Task: estimate the ML-r²SCAN+rVV10 result for Cs2NiTe2S6 in P21/c.
Answer: ratio of bulk to shear moduli (K/G) 1.8

Q: What does ML-r²SCAN give for Tb3Al3Si5Pd6F6 in P-6?
A: The C11 is 176 GPa.

Task: estimate the ML-r²SCAN + spin-orbit coupling result for Ba5Nd3F19 in R3m.
Answer: spin-orbit-induced spin splitting in the valence band 0.5 meV

Task: estimate the ML-r²SCAN result for Hf12In16TePd11 in P4/mmm.
Answer: R(450 nm) 53 %

Q: What does ML-HSE give for Na2ZnB4N4H20 in I41/a?
A: The predicted direct gap Eg^dir is 6.5 eV.

Q: What does ML-r²SCAN and PBEsol+U give for LiSiS2 in R3m?
A: The maximum longitudinal piezoelectric modulus e is 0.5 C/m².

Task: estimate the ML-r²SCAN + spin-orbit coupling result for Ge3TiO8 in P-1.
Answer: SOC-induced conduction-band spin splitting 0 meV

Q: What does ML-PBEsol+U give for CaCoF4 in Cc?
A: The effective g33 along the optimum direction is 86 mV m/N.

Task: estimate the ML-r²SCAN+rVV10 shifted to the HSE06 gap result for SrAg2SiTe3Se in Cm.
Answer: optical absorption coefficient for vertical transitions at a wavelength of 589 nm 2 per μm

Task: estimate the ML-r²SCAN result for Zr8Zn9Ag3Sn4 in Pc.
Answer: average volume per atom 19 Å3/atom

Q: What does ML-r²SCAN give for Ta4Mg3 in P6/mmm?
A: The C13 is 59 GPa.

Task: estimate the ML-r²SCAN+rVV10 result for the (010) face of Cu2HgSiTe2Se2 in Fmm2 (from the bulk band edges).
Answer: E_vac − E_CBM 5.0 eV